Surrogate-model predictions for known or invented materials (not simulated directly).

Crystal, Functional, Electron barrier [eV]
W(110) on LaOBr(001) (matlockite structure), ML-r2SCAN+rVV10 with HSE06 band edges, 1.36
titanium dioxide (110) (brookite structure)/potassium(110) interface, ML-r2SCAN+rVV10 with HSE06 band edges, 0.23
magnesium titanate (10−14) (ilmenite type)/nickel monoaluminide (110) interface, ML-r2SCAN+rVV10 with HSE06 band edges, 1.00
disilicon dinitride oxide (110) (sinoite type)/niobium(110) interface, ML-r2SCAN+rVV10 with HSE06 band edges, 3.62
ceria(111) (fluorite type)/nickel(111) interface, ML-r2SCAN+rVV10 with HSE06 band edges, 0.81
TiO2-ended barium titanate (001) (cubic perovskite type)/nickel(111) interface, ML-r2SCAN+rVV10 with HSE06 band edges, 0.14
Cu3Au(111) on SrMoO4(112) (scheelite structure), ML-r2SCAN+rVV10 with HSE06 band edges, 1.23
Sb(0001) on LaScO3(010) (orthorhombic perovskite structure), ML-r2SCAN+rVV10 with HSE06 band edges, 2.94
Pt(001) on Sc2O3(110) (bixbyite structure), ML-r2SCAN+rVV10 with HSE06 band edges, 3.01
tungsten trioxide (−101) (monoclinic tungsten trioxide type)/aluminum(001) interface, ML-r2SCAN+rVV10 with HSE06 band edges, -0.12
Mo(110) on SiC(11−20) (4H structure), ML-r2SCAN+rVV10 with HSE06 band edges, 1.40
tungsten trioxide (010) (monoclinic tungsten trioxide type)/tin(100) interface, ML-r2SCAN+rVV10 with HSE06 band edges, 0.01
yttrium fluoride (111) (β-YF3 type)/zinc(0001) interface, ML-r2SCAN+rVV10 with HSE06 band edges, 4.01
carbon(110) (diamond structure)/antimony(0001) interface, ML-r2SCAN+rVV10 with HSE06 band edges, 4.04
lanthanum oxide (0001) (A-type sesquioxide type)/palladium(001) interface, ML-r2SCAN+rVV10 with HSE06 band edges, 2.79
Na(110) on AlF3(01−12) (rhombohedral trifluoride structure), ML-r2SCAN+rVV10 with HSE06 band edges, 1.70
CuAu(101) on ThO2(110) (fluorite structure), ML-r2SCAN+rVV10 with HSE06 band edges, 3.58
Sr-ended strontium hafnate (101) (orthorhombic perovskite type)/gold(001) interface, ML-r2SCAN+rVV10 with HSE06 band edges, 3.29
TiO2-ended barium titanate (001) (cubic perovskite type)/Pt3Sn(111) interface, ML-r2SCAN+rVV10 with HSE06 band edges, 0.40
lanthanum scandate (010) (orthorhombic perovskite type)/tungsten(110) interface, ML-r2SCAN+rVV10 with HSE06 band edges, 2.29
lanthanum aluminate (10−10) (rhombohedral perovskite type)/CuAu(101) interface, ML-r2SCAN+rVV10 with HSE06 band edges, 2.18
lithium oxide (110) (antifluorite type)/copper(111) interface, ML-r2SCAN+rVV10 with HSE06 band edges, 3.66
Hf-ended strontium hafnate (010) (orthorhombic perovskite type)/scandium trialuminide (111) interface, ML-r2SCAN+rVV10 with HSE06 band edges, 1.88
La(111) on Ga2O3(010) (β-gallia structure), ML-r2SCAN+rVV10 with HSE06 band edges, 0.35